Rough figures, taken from calculations and perturbed at random

Y2O3 (Ia-3), +1 state of Cl on interstitial sites, bixbyite | approximate r2SCAN | hopping barrier for long-range diffusion (in all three dimensions) 1.74 eV
HfO2 (Pca21), N on the O site next to a Si atom occupying a Hf site | approximate HSE06 (remark: N_O–Si_Hf(+5) has rearranged away from the named sites; N_O–Si_Hf(+5) may not be converged; the host may rearrange around N_O(+5); N_O(+5) may not be converged) | binding energy associated with N_O(+5) + Si_Hf(0) → N_O–Si_Hf(+5) 3.26 eV
cubic BN, O on the N site paired with Si in place of one B atom | approximate HSE06 | ε(+2/0) − E_V 3.85 eV
zinc-blende InP (F-43m), Zn on the In sublattice and one Zn atom in place of a host In atom side by side | approximate HSE06 (remark: the host may rearrange around Zn_In–Zn_In(0)) | Fermi-level-dependent binding energy at the valence band's top 0.19 eV
silicon, B-on-Si substitution as a nearest neighbour of an interstitial C atom | approximate HSE06 | pair binding energy at total charge -1 1.27 eV
4H-SiC, P_Si-P_Si pair | approximate HSE06 | ε(+1/0) referenced to the valence band edge 3.09 eV
wurtzite AlN (P63mc), nearest-neighbour configuration of a single S atom replacing N and the Y-on-Al substitution | approximate HSE06 | binding energy (positive if they attract) (S_N(+1) + Y_Al(0) → S_N–Y_Al(+1)) -0.01 eV
α-quartz SiO2, substitutional Ge on the Si site paired with Al substituting for Si at nearest-neighbour distance | approximate HSE06 | association energy for Al_Si(0) + Ge_Si(0) → Al_Si–Ge_Si(0) 0.04 eV